Surrogate-model predictions

ML-estimated r2SCAN+rVV10 predicts that a P2$_{1}$3 RhSi(111)/Pm-3n Mo$_{3}$Si(111) junction has a separation work of 5.06 J/m2.
ML-estimated r2SCAN+rVV10 gives Zr(0001) on a cubic perovskite-structured SrVO$_{3}$(110) substrate (remark: this method has passed no lab check, and failed one on pairs that react) an ideal work of separation (W$_{sep}$) of 3.1 J/m2.
ML-estimated r2SCAN+rVV10 gives a P6$_{3}$/mmc Co(0001)/Fm-3m YP(100) junction a separation work of 2.16 J/m2.
ML-estimated r2SCAN+rVV10 gives Fm-3m SrO(100) on C2/c LuNbO4(010) a separation work of 0.74 J/m2.
ML-estimated r2SCAN+rVV10 gives a Cmcm ScGe(111)/I4/mmm In(101) junction a separation work of 1.24 J/m2.
ML-estimated r2SCAN+rVV10 gives an I-42d CdSnP$_{2}$(100)/P4/nmm LaOCl(001) junction a separation work of 0.42 J/m2.
ML-estimated r2SCAN+rVV10 predicts that a Fm-3m VN(100)/P2$_{1}$/c Co$_{2}$Al$_{9}$(001) junction has a separation work of 2.14 J/m2.
ML-estimated r2SCAN+rVV10 predicts that a R-3m NaHF$_{2}$(01-12)/R-3m KTbS$_{2}$(10-14) junction has a separation work of 0.37 J/m2.
ML-estimated r2SCAN+rVV10 gives a P6$_{3}$/mmc MnTe(0001)/R-3m Sr$_{2}$NBr(0001) junction a separation work of 0.96 J/m2.
ML-estimated r2SCAN+rVV10 predicts that a Fm-3m TaN(100)/Fm-3m AgCl(100) junction (remark: this method failed a lab check: work of separation) has a separation work of 1.22 J/m2.
ML-estimated r2SCAN+rVV10 predicts that In(101) on TiSi(110) (FeB structure) (remark: this method has passed no lab check, and failed one on pairs that react) has an ideal work of separation (W$_{sep}$) of 1.5 J/m2.
ML-estimated r2SCAN+rVV10 predicts that R-3m PtCoO2(11-20) on P3121 IrGe4(10-11) has a separation work of 2.23 J/m2.
ML-estimated r2SCAN+rVV10 gives a Fm-3m Pt(111)/F-43m BP(100) junction (remark: this method failed a lab check: work of separation) a separation work of 4.38 J/m2.
ML-estimated r2SCAN+rVV10 predicts that a Pnma Cr$_{3}$C$_{2}$(100)/Fm-3m Rh(100) junction has a separation work of 5.08 J/m2.
ML-estimated r2SCAN+rVV10 gives P21/c Pt5Se4(001) on Fddd Ag2SO4(011) (remark: this method failed a lab check: work of separation) a separation work of 0.73 J/m2.
ML-estimated r2SCAN+rVV10 gives a Fm-3m YH$_{2}$(110)/F-43m AlSb(110) junction (remark: this method failed a lab check: work of separation) a separation work of 1.21 J/m2.
ML-estimated r2SCAN+rVV10 gives a P-3m1 Pr$_{2}$O$_{2}$S(01-11)/I-42m Zr$_{3}$GeO$_{8}$(101) junction a separation work of 1.56 J/m2.
ML-estimated r2SCAN+rVV10 gives a Pm-3m VTc(100)/Fm-3m YPo(100) junction a separation work of 2.32 J/m2.
ML-estimated r2SCAN+rVV10 predicts that a C2/c Cu$_{6}$Sn$_{5}$(001)/F-43m ZnS(110) junction (remark: this method failed a lab check: work of separation) has a separation work of 0.84 J/m2.
ML-estimated r2SCAN+rVV10 gives a Pm-3m MgPd(110)/R-3m RbNdSe$_{2}$(10-14) junction (remark: this method failed a lab check: work of separation) a separation work of 0.89 J/m2.
ML-estimated r2SCAN+rVV10 predicts that a P-31c Ti$_{3}$O(0001)/P6$_{3}$/mmc Er(10-10) junction has a separation work of 3.24 J/m2.
ML-estimated r2SCAN+rVV10 gives a P4$_{1}$2$_{1}$2 TeO$_{2}$(101)/I4$_{1}$/amd TbPO$_{4}$(110) junction a separation work of 0.63 J/m2.
ML-estimated r2SCAN+rVV10 gives a Pnma CaZrO$_{3}$(001)/Pm-3m KHgF$_{3}$(110) junction a separation work of 1.68 J/m2.
ML-estimated r2SCAN+rVV10 predicts that P63/mmc Cd(0001) on P63/mmc Lu(10-11) has a separation work of 2.1 J/m2.